Machine-learning estimates, not calculations

Formula	Theory	Remark	Interfacial work of separation [J m-2]
tetragonal CoPt(100)/rhombohedral silver indium oxide (11-20)	estimated r²SCAN+rVV10	this method failed a lab check: work of separation	2.14
D03 triiron silicide (100)/rhombohedral calcium cyanamide (01-12)	estimated r²SCAN+rVV10	this method failed a lab check: work of separation	1.14
rutile ruthenium dioxide (110)/cubic niobium-germanium(100)	estimated r²SCAN+rVV10	-	4.55
tetragonal V3B2(201)/tetragonal ditungsten boride (001)	estimated r²SCAN+rVV10	-	5.87
orthorhombic V3B4(110)/rock-salt terbium arsenide (100)	estimated r²SCAN+rVV10	-	2.13
cubic HfPdSn(100)/PbFCl-type barium hydride chloride (001)	estimated r²SCAN+rVV10	-	0.97
cubic Nb3Pt(110)/cubic Cu3Au(110)	estimated r²SCAN+rVV10	-	4.21
C15 LuIr2(100)/orthorhombic copper germanium telluride (101)	estimated r²SCAN+rVV10	-	2.87
Zn(0001) on MoC(10−11) (tungsten carbide structure)	estimated r²SCAN+rVV10	this method has passed no lab check, and failed one on pairs that react	2.48
Pm-3m CoGa(110) on F-43m GaAs(110)	estimated r²SCAN+rVV10	this method failed a lab check: work of separation	1.54
tetragonal zinc fluoride (100)/tetragonal scandium vanadate (110)	estimated r²SCAN+rVV10	-	1.72
tetragonal Hf3Te2(001)/cubic hafnium oxide (111)	estimated r²SCAN+rVV10	this method failed a lab check: work of separation	0.36
α-MoGe2(001)/hexagonal tantalum diboride (10-11)	estimated r²SCAN+rVV10	-	2.66
tetragonal cobalt distannide (100)/hexagonal Nb5N6(0001)	estimated r²SCAN+rVV10	-	1.95
trigonal samarium oxysulfide (0001)/hexagonal potassium antimonide (0001)	estimated r²SCAN+rVV10	-	0.27
hexagonal titanium(0001)/α-GaGeTe(0001)	estimated r²SCAN+rVV10	this method failed a lab check: work of separation	1.71